Pt alloyed with Re (T = 800 K)
functional: ML-DFT (r2SCAN)
free energy of segregation to grain boundaries: 0.00 eV

Rh in Cu at 800 K
functional: ML-DFT (r2SCAN)
free energy of segregation to grain boundaries: -0.13 eV

Mo alloyed with P (T = 650 K)
functional: ML-DFT (r2SCAN)
free energy of segregation to grain boundaries: -1.80 eV

Ti alloyed with Ni (T = 450 K)
functional: ML-DFT (r2SCAN)
free energy of segregation to grain boundaries: -0.63 eV

Cu alloyed with Br (T = 700 K)
functional: ML-DFT (r2SCAN)
free energy of segregation to grain boundaries: -1.12 eV

Al alloyed with Ca (T = 500 K)
functional: ML-DFT (r2SCAN)
free energy of segregation to grain boundaries: -1.11 eV

Ta alloyed with F (T = 400 K)
functional: ML-DFT (r2SCAN)
free energy of segregation to grain boundaries: -1.49 eV

Al alloyed with Zn (T = 700 K)
functional: ML-DFT (r2SCAN)
free energy of segregation to grain boundaries: -0.16 eV

Tl in Ir at 850 K
functional: ML-DFT (r2SCAN)
free energy of segregation to grain boundaries: -1.11 eV

Mo alloyed with Bi (T = 850 K)
functional: ML-DFT (r2SCAN)
free energy of segregation to grain boundaries: -1.60 eV

Pd alloyed with Mn (T = 500 K)
functional: ML-DFT (r2SCAN)
free energy of segregation to grain boundaries: -0.02 eV

Rh alloyed with Ti (T = 450 K)
functional: ML-DFT (r2SCAN)
free energy of segregation to grain boundaries: -0.17 eV

Ir alloyed with Pb (T = 550 K)
functional: ML-DFT (r2SCAN)
free energy of segregation to grain boundaries: -1.32 eV

W alloyed with Ba (T = 600 K)
functional: ML-DFT (r2SCAN)
free energy of segregation to grain boundaries: -3.08 eV

W alloyed with Sb (T = 500 K)
functional: ML-DFT (r2SCAN)
free energy of segregation to grain boundaries: -1.84 eV

Pt alloyed with Te (T = 700 K)
functional: ML-DFT (r2SCAN)
free energy of segregation to grain boundaries: -0.73 eV